These calculated values have been blurred a little, so none is exact

Calculations on the C_Si-S_C pair in 4H-SiC with approximate HSE06 (remark: C_Si–S_C(+2) can rearrange into a lower defect; C_Si–S_C can rearrange into a lower defect) yield a binding energy (positive if they attract) (C_Si(0) + S_C(+2) → C_Si–S_C(+2)) of 1.08 eV.
Calculations on Ge on Al's site next to interstitial H in α-Al2O3 with approximate HSE06 yield a ε(0/-1) − E_V of 6.03 eV.
Calculations on the Ta_Hf-N_i complex in monoclinic HfO2 with approximate HSE06 (remark: Ta_Hf–N_i(-2) can rearrange into a lower defect; Ta_Hf–N_i can rearrange into a lower defect) yield a E(-2/-3) − E_VBM of 5.51 eV.